Task: estimate the ML-r2SCAN meta-GGA result for YLa2In6 [Amm2, orthorhombic].
Answer: states at the Fermi level 0.538 per eV per atom